Task: estimate the ML-r2SCAN+rVV10 result for a tetragonal Ti₅Si₄(001)/cubic Li₃Sb(111) junction.
Answer: interfacial dipole 1.15 eV

Q: What does ML-r2SCAN+rVV10 give for P21/m Bi2In4S9(001) on Fm-3m BaF2(111), fit 2?
A: The interfacial dipole is 1.12 eV.

Task: estimate the ML-r2SCAN+rVV10 result for a cubic Ar(111)/trigonal La₂O₂S(0001) junction.
Answer: interfacial dipole -0.23 eV

Task: estimate the ML-r2SCAN+rVV10 result for F-43m ScNiSb(100) on Fm-3m CdF2(111).
Answer: interfacial dipole -0.62 eV

Q: What does ML-r2SCAN+rVV10 give for a pyrite-type PdAs₂(111)/hexagonal MoS₂(0001) junction?
A: The interfacial dipole is -0.20 eV.

Task: estimate the ML-r2SCAN+rVV10 result for Cm AlGa3N4(010) [wurtzite (11-20)] on Pmc21 AlInN2(010) [wurtzite (10-10)].
Answer: interfacial dipole 0.40 eV

Q: What does ML-r2SCAN+rVV10 give for an orthorhombic Rb₂PtS₂(001)/tetragonal MgF₂(100) junction?
A: The interfacial dipole is -1.12 eV.

Q: What does ML-r2SCAN+rVV10 give for a fcc Pd(100)/trigonal CaSb₂O₆(101̄1) junction, fit 4?
A: The interfacial dipole is -0.30 eV.

Task: estimate the ML-r2SCAN+rVV10 result for C2/m AlNbO4(110) on Pnma SrZrO3(010).
Answer: interfacial dipole 1.33 eV

Task: estimate the ML-r2SCAN+rVV10 result for a tetragonal TlInSe₂(100)/rhombohedral RbTmS₂(0001) junction.
Answer: interfacial dipole 2.61 eV

Task: estimate the ML-r2SCAN+rVV10 result for a tetragonal CaHCl(001)/tetragonal InGaAs₂(112) [zincblende (110)] junction.
Answer: interfacial dipole 0.00 eV

Q: What does ML-r2SCAN+rVV10 give for an InSe(0001) (P6₃/mmc)/tetragonal K₂PdCl₄(201) junction?
A: The interfacial dipole is 0.17 eV.

Task: estimate the ML-r2SCAN+rVV10 result for a cubic FeCo(110)/cubic SnF₃(100) junction.
Answer: interfacial dipole -0.38 eV

Task: estimate the ML-r2SCAN+rVV10 result for a cubic ErNiSb(110)/tetragonal Sr₄As₂O(001) junction.
Answer: interfacial dipole 1.47 eV

Q: What does ML-r2SCAN+rVV10 give for an orthorhombic Cd₂GeAs₄(100)/trigonal Ge₂Sb₂Te₅(0001) junction?
A: The interfacial dipole is 0.32 eV.

Q: What does ML-r2SCAN+rVV10 give for a trigonal BeF₂(101̄0)/zinc-blende ZnTe(110) junction?
A: The interfacial dipole is 0.95 eV.